Neural-network predictions

ML-r²SCAN+rVV10 run on CsPd2S3 (R-3m) finished: effective mass of electrons = 0.5 m₀
ML-r²SCAN+rVV10 run on Sn4AsI4Br3 (I-4) finished: effective mass of electrons = 0.5 m₀
ML-r²SCAN+rVV10 run on Zn4Sb2Te3 (P-4) finished: effective mass of electrons = 0.23 m₀
ML-r²SCAN+rVV10 run on ScInAg2Te4 (Cmm2) finished: effective mass of electrons = 0.7 m₀
ML-r²SCAN+rVV10 run on AlRhS3 (P2_1/m) finished: effective mass of electrons = 1.0 m₀
ML-DFT-r2SCAN run on BiZnF5 (P2_1/c) finished: effective mass of electrons = 1.0 m₀
ML-r²SCAN+rVV10 run on Cs2K2PdTe2Cl2 (Pbam) finished: effective mass of electrons = 0.6 m₀
ML-r²SCAN+rVV10 run on NaInO2 (R-3m) finished: effective mass of electrons = 0.3 m₀
ML-r²SCAN+U run on NiFe2SnO6 (Pnnm) finished: effective mass of electrons = 7 m₀
ML-r²SCAN+rVV10 run on Na3Hf2Cd7AgSe13 (P21212) finished: effective mass of electrons = 0.26 m₀
ML-DFT-r2SCAN run on Pb6Lu2O9 (Cccm) finished: effective mass of electrons = 0.5 m₀
ML-DFT-r2SCAN run on BaBi6O4(VO4)4 (P-1) finished: effective mass of electrons = 5 m₀
ML-r²SCAN+rVV10 run on ZrBiSb3O8 (P2_1/m) finished: effective mass of electrons = 0.8 m₀
ML-r²SCAN+rVV10 run on C14H12InN5O8 (Aea2) finished: effective mass of electrons = 9 m₀
ML-r²SCAN+rVV10 run on C10H10CuN6O6 (P-1) finished: effective mass of electrons = 23 m₀
ML-DFT-r2SCAN run on InGa6Al5O18 (R3m) finished: effective mass of electrons = 0.3 m₀
ML-r²SCAN+rVV10 run on CaZn3Te4 (P-43m) finished: effective mass of electrons = 0.17 m₀
ML-r²SCAN+rVV10 run on C10H17SO3 (P2_1) finished: effective mass of electrons = 9 m₀
ML-r²SCAN+U run on LiCdVO4 (Cmcm) finished: effective mass of electrons = 3 m₀
ML-r²SCAN+rVV10 run on Se15H8FNO2 (P-1) finished: effective mass of electrons = 1.9 m₀
ML-DFT-r2SCAN run on Na2SmAm2CrP4S15 (P2_1/c) finished: effective mass of electrons = 12 m₀
ML-r²SCAN+U run on ScTiV2O6 (R3) finished: effective mass of electrons = 9 m₀
ML-r²SCAN+rVV10 run on C16H24CaN6O10S4 (P-1) finished: effective mass of electrons = 9 m₀
ML-r²SCAN+rVV10 run on C20H16N6Pt8Se2 (P-1) finished: effective mass of electrons = 1.9 m₀